Surrogate-model predictions

Task: estimate the surrogate hybrid DFT (HSE06) result for the beryllium-arsenic pair (Be_Ga–As_Ga) in beta-Ga2O3 in #12 (remark: shallow levels aren't counted).
Answer: trap level E_t − E_v (+/−) 3.31 eV

Task: estimate the surrogate hybrid DFT (HSE06) result for the nickel-vacancy pair (Ni_i–V_C) in 4H-SiC in #186.
Answer: complex binding energy for (V_C–Ni_i)^{2+} from V_C^{2+} + Ni_i^{0} (> 0 is attractive) 1.4 eV

Task: estimate the estimated hybrid DFT (HSE06) result for rhenium diffusing interstitially in AlAs in #216 (zinc-blende, +1 charge state).
Answer: migration barrier 1.46 eV

Task: estimate the ML-estimated hybrid DFT (HSE06) result for the cobalt-sodium pair (Co_i–Na_Si) in HfSiO4 in #141 (remark: shallow levels aren't counted).
Answer: trap level E_t − E_v (2−/3−) 6.82 eV

Q: What does estimated hybrid DFT (HSE06) give for the chromium-fluorine pair (Cr_i–F_O) in HfZrO4 in #7 (ordered alloy structure) (remark: shallow levels aren't counted)?
A: The trap level E_t − E_v (−/3−) is 5.34 eV.

Q: What does surrogate hybrid DFT (HSE06) give for Cl on O's site next to interstitial C in alpha-quartz GeO2 in P3121 (remark: shallow levels aren't counted)?
A: The trap level E_t − E_v (3+/+) is 2.42 eV.

Q: What does ML-hybrid DFT (HSE06) give for the chromium-gallium pair (Cr_i–Ga_Zn) in InGaZnO4 in #10 (ordered alloy structure) (remark: shallow levels aren't counted)?
A: The trap level E_t − E_v (3+/2+) is 1.49 eV.

Task: estimate the estimated hybrid DFT (HSE06) result for tin diffusing interstitially in WS2 in #194 (bulk 2H, neutral).
Answer: migration barrier 1.18 eV

Task: estimate the ML-predicted hybrid DFT (HSE06) result for the vacancy-tin pair (V_N–Sn_Al) in wurtzite AlN in #186.
Answer: complex binding energy for (Sn_Al–V_N)^{+} from Sn_Al^{+} + V_N^{0} (> 0 is attractive) 1.78 eV

Task: estimate the ML-estimated hybrid DFT (HSE06) result for the nickel-sulfur pair (Ni_i–S_O) in monoclinic HfO2 in #14.
Answer: complex binding energy for (S_O–Ni_i)^{6+} from S_O^{4+} + Ni_i^{2+} (> 0 is attractive) -1.19 eV

Q: What does ML-hybrid DFT (HSE06) give for Cu on Ga's site next to interstitial Ni in wurtzite GaN in P63mc?
A: The complex binding energy for (Cu_Ga–Ni_i)^{-} from Cu_Ga^{2-} + Ni_i^{+} (> 0 is attractive) is 1.91 eV.

Task: estimate the ML-DFT (r2SCAN) result for phosphorus-vacancy-assisted migration of phosphorus-site oxygen in GaP in #216 (zinc-blende, -2 charge state).
Answer: migration barrier 2.81 eV

Q: What does ML-hybrid DFT (HSE06) give for the fluorine-silver pair (F_O–Ag_Sn) in rutile SnO2 in #136?
A: The complex binding energy for (Ag_Sn–F_O)^{2-} from Ag_Sn^{3-} + F_O^{+} (> 0 is attractive) is 1.88 eV.

Task: estimate the estimated hybrid DFT (HSE06) result for the silicon-silicon pair (Si_Zn–Si_Zn) in zinc-blende ZnSe.
Answer: complex binding energy for (Si_Zn–Si_Zn)^{0} from Si_Zn^{0} + Si_Zn^{0} (> 0 is attractive) 0.48 eV

Task: estimate the ML-predicted DFT (r2SCAN) result for silicon-vacancy-assisted migration of silicon-site selenium in NiSi in #62 (orthorhombic).
Answer: migration barrier 1.64 eV

Q: What does surrogate hybrid DFT (HSE06) give for the beryllium-niobium pair (Be_i–Nb_La) in hexagonal La2O3?
A: The complex binding energy for neutral defects (> 0 is attractive) is 0.56 eV.